Estimates for ideal, clean interfaces

Crystal	Theory	Remark	Result
FeGa3 (001) [P4_2/mnm] grown on SrS (100) [Fm-3m]	estimated r2SCAN+rVV10	-	ideal work of separation (W_sep) 0.85 J m-2
SrTl (100) [Pm-3m] grown on HfZrO4 (001) [P2_1] [ferroelectric hafnia (100)]	estimated r2SCAN+rVV10	this method failed a lab check: work of separation	ideal work of separation (W_sep) 1.42 J m-2
P6/mmm SrPd5(10-10) on R-3m YOF(0001)	estimated r2SCAN+rVV10	this method failed a lab check: work of separation	ideal work of separation (W_sep) 0.64 J m-2
C2/m CuAl(001) on Pm-3m Cu3Au(100)	estimated r2SCAN+rVV10	-	ideal work of separation (W_sep) 3.1 J m-2
LaSn3 (110) [Pm-3m] grown on Ni3Se2 (01-12) [R32]	estimated r2SCAN+rVV10	-	ideal work of separation (W_sep) 1.59 J m-2
Ge (111) [Fd-3m] grown on 4H SiC (0001)A	estimated r2SCAN+rVV10	-	ideal work of separation (W_sep) 2.99 J m-2
BaTiF6 (10-10) [R-3m] grown on KPrO2 (10-14) [R-3m]	estimated r2SCAN+rVV10	-	ideal work of separation (W_sep) 0.62 J m-2
PrN (100) [Fm-3m] grown on Ge (100) [Fd-3m]	estimated r2SCAN+rVV10	-	ideal work of separation (W_sep) 1.07 J m-2
Cu(001) on IrO2(110) (rutile structure)	estimated r2SCAN+rVV10	this method has passed no lab check, and failed one on pairs that react	separation work 2.47 J m-2
AgYTe2 (001) [P-42_1m] grown on SiO2 (001) [I-42d]	estimated r2SCAN+rVV10	-	ideal work of separation (W_sep) 1.59 J m-2
Ta2AlC (0001) [P6_3/mmc] grown on W2C (010) [Pbcn]	estimated r2SCAN+rVV10	-	ideal work of separation (W_sep) 5.71 J m-2
P63/mmc Ta2GaC(0001) on Pm-3m ThTe(110)	estimated r2SCAN+rVV10	-	ideal work of separation (W_sep) 2.87 J m-2
KErS2 (10-11) [R-3m] grown on PbBr2 (101) [Pnma]	estimated r2SCAN+rVV10	-	ideal work of separation (W_sep) 0.52 J m-2
PtSe2 (0001) [P-3m1] grown on CuCrO2 (1-102) [R-3m]	estimated r2SCAN+rVV10	this method failed a lab check: work of separation	ideal work of separation (W_sep) 0.5 J m-2
Mo2N (001) covered by Pt3Sn (111)	estimated r2SCAN+rVV10	this method has passed no lab check, and failed one on pairs that react	separation work 3.18 J m-2
ScGe2 (010) [Cmcm] grown on PtGeSe (100) [Pca2_1]	estimated r2SCAN+rVV10	this method failed a lab check: work of separation	ideal work of separation (W_sep) 2.06 J m-2